Output of a DFT surrogate (not calculations)

With ML-HSE06, we obtain for CrLu$_7$Gd$_8$O$_{24}$ (P$\bar{1}$, no. 2) a normal-incidence reflectance below the band gap of 0.11. Calculations on AgCd2GaTe4 (C2) with ML-HSE06 yield a normal-incidence reflectance below the band gap of 0.23. With ML-HSE06, we obtain for Bi$_2$CaBa$_3$O$_7$ (R3m, no. 160) a normal-incidence reflectance below the band gap of 0.12. Calculations on CrLiK$_2$F$_6$ (Fm$\bar{3}$m, no. 225) with ML-HSE06 yield a normal-incidence reflectance below the band gap of 0.035. Calculations on Co3ZrO5 (P63mc) with ML-HSE06 yield a normal-incidence reflectance below the band gap of 0.13. With ML-HSE06, we obtain for Bi$_5$ScTe$_8$Se (Cm, no. 8) a normal-incidence reflectance below the band gap of 0.40. With ML-r²SCAN and r²SCAN+rVV10, we obtain for K$_8$As$_2$Te (R$\bar{3}$m, no. 166) a normal-incidence reflectance below the band gap of 0.15. With ML-r²SCAN+U and HSE06, we obtain for NiCo$_2$Ge$_2$O$_7$ (C2/c, no. 15) a normal-incidence reflectance below the band gap of 0.10. Calculations on In$_2$Nb$_2$MgBa$_2$P$_2$O$_{16}$ (Cmc2$_1$, no. 36) with ML-r²SCAN yield a normal-incidence reflectance below the band gap of 0.10. With ML-HSE06, we obtain for Sc$_2$FeYO$_6$ (Pmn2$_1$, no. 31) a normal-incidence reflectance below the band gap of 0.12. With ML-HSE06, we obtain for CaTa4O11 (P6322) a normal-incidence reflectance below the band gap of 0.13. Calculations on In$_2$SiF$_6$ (Fmmm, no. 69) with ML-HSE06 yield a normal-incidence reflectance below the band gap of 0.08. With ML-r²SCAN and r²SCAN+rVV10, we obtain for Pb2HgO2N2 (C2/m) a normal-incidence reflectance below the band gap of 0.22. With ML-r²SCAN and HSE06, we obtain for TaSnCrO$_6$ (P$\bar{3}$1c, no. 163) a normal-incidence reflectance below the band gap of 0.13. With ML-HSE06, we obtain for Tm3V6BiSb2O24 (C2/c) a normal-incidence reflectance below the band gap of 0.12. Calculations on IrBeSr$_3$O$_6$ (C2/c, no. 15) with ML-HSE06 yield a normal-incidence reflectance below the band gap of 0.12. With ML-r²SCAN+U and HSE06, we obtain for MnCaLa$_2$O$_6$ (R$\bar{3}$, no. 148) a normal-incidence reflectance below the band gap of 0.13. With ML-r²SCAN and r²SCAN+rVV10, we obtain for tantalum dioxyfluoride (P2$_1$2$_1$2$_1$, no. 19) a normal-incidence reflectance below the band gap of 0.11. With ML-r²SCAN, we obtain for TaRh$_3$Sr$_3$Ge$_2$O$_{14}$ (C2/m, no. 12) a normal-incidence reflectance below the band gap of 0.14. Calculations on Sr3Ac2YCu3Te9 (Pnma) with ML-r²SCAN and r²SCAN+rVV10 yield a normal-incidence reflectance below the band gap of 0.23. With ML-r²SCAN+U and HSE06, we obtain for TaYSr$_3$O$_7$ (I4mm, no. 107) a normal-incidence reflectance below the band gap of 0.10. Calculations on rubidium selenide (Pnma, no. 62) with ML-r²SCAN and r²SCAN+rVV10 yield a normal-incidence reflectance below the band gap of 0.09. Calculations on DyO$_2$ (Pna2$_1$, no. 33) with ML-HSE06 yield a normal-incidence reflectance below the band gap of 0.10. Calculations on Hf2(CN2)F6 (P4/mbm) with ML-HSE06 yield a normal-incidence reflectance below the band gap of 0.056. With ML-HSE06, we obtain for RbC$_2$N$_7$Zn$_6$ (P2$_1$, no. 4) a normal-incidence reflectance below the band gap of 0.11. Calculations on Mn2Ni4Pb3F18 (P-1) with ML-r²SCAN+U and HSE06 yield a normal-incidence reflectance below the band gap of 0.061. With ML-r²SCAN+U and HSE06, we obtain for Fe$_2$Ge$_2$Se$_2$O$_9$ (C2/c, no. 15) a normal-incidence reflectance below the band gap of 0.09. Calculations on RuAg$_2$Na$_2$BaC$_2$O$_9$ (Ibca, no. 73) with ML-HSE06 yield a normal-incidence reflectance below the band gap of 0.09. Calculations on BaCrK$_2$O$_8$ (R32, no. 155) with ML-HSE06 yield a normal-incidence reflectance below the band gap of 0.064. Calculations on ScAl3Se6 (P-31c) with ML-r²SCAN yield a normal-incidence reflectance below the band gap of 0.17. With ML-HSE06, we obtain for ScZn$_3$B$_6$PO$_{12}$ (R3m, no. 160) a normal-incidence reflectance below the band gap of 0.09. Calculations on CrIn$_2$FeO$_6$ (R3, no. 146) with ML-r²SCAN+U and HSE06 yield a normal-incidence reflectance below the band gap of 0.14.